Estimates from a network trained on simulations for real and hypothetical materials (not calculations)

orthorhombic Na$_{4}$MgCd$_{2}$Se$_{6}$S in Cmcm, temperature: 300 by ML-r²SCAN => mean lattice thermal conductivity with one isotope of each element at 300 K by the Boltzmann equation in r2SCAN 0.76 W/(m K)